These calculated values have been blurred a little, so none is exact

Task: estimate the approximate DFT-HSE06 result for the Ge$_{Al}$–Zr$_{Al}$ center in wurtzite AlN (space group P6$_3$mc).
Answer: transition level above valence band (0/-1) 3.54 eV